Crystal	Symmetry	System	Theory	Remark	Result
CsAgPbCl4	P21/m	-	ML-r2SCAN+U+rVV10	-	m_h 2.91 m_0
RbAcSiSe₄	P2₁/m, no. 11	(101̄) face	ML-r2SCAN+rVV10	-	VBM depth below vacuum 4.42 eV
Ca₃FeS₄	P4̄3m, no. 215	temp. 300 K	ML-r²SCAN	-	isotopically pure lattice thermal conductivity 4.2 W/(m K)
Ta₅Si₃/CdTe(001) interface	-	-	ML-r2SCAN with HSE06 band edges	this method failed a lab check	n-type barrier height 0.44 eV
Fe₄EuSi₂S₆	C2, no. 5	-	ML-r²SCAN	-	conduction-band effective mass 4.1 m_0
Sc5Si3 on 6H-SiC(0001)	-	-	ML-r2SCAN with HSE06 band edges	this method failed a lab check	n-type barrier height 0.87 eV
Al₃Sc(111) in contact with WC-ended W₂C(110) (ζ-Fe2N type)	-	-	ML-r2SCAN+rVV10	this method failed a lab check	work of interfacial separation per unit area 3.63 J/m2
amorphous Si59Al36Ca5 oxide	-	-	ML-r2SCAN+rVV10	a learned potential made the glass	modulus of elasticity in tension 80 GPa
Ru(101̄1)/1L-PdSe₂ contact	-	-	ML-r2SCAN+rVV10	-	ideal work of separation (unrelaxed) 4.43 J/m2
Pd₂As/AlGaN₂(0001) interface	-	-	ML-r2SCAN with HSE06 band edges	this method failed a lab check	n-type barrier height 1.77 eV
Sm₃Ta₂B₆Ru₁₁Rh₄	Cm, no. 8	-	ML-r²SCAN	-	shear modulus 107 GPa
two-layer TiNbSe₄ slab	-	-	ML-r2SCAN+rVV10	this method failed a lab check	separation work 0.356 J/m2